A fitted model's guesses for possibly hypothetical materials (not calculations)

compound  theory  remark  result
amorphous Si₀.₃₆Ta₀.₃₅La₀.₂₉O₁.₅₈N₀.₃  ML-HSE06  a learned potential made the glass  estimated bandgap with tail states 4.18 eV
amorphous Y50Ti50 oxide  ML-r²SCAN with HSE06's shift  a learned potential made the glass; this method failed a lab check  estimated Eg (Tauc) 4.40 eV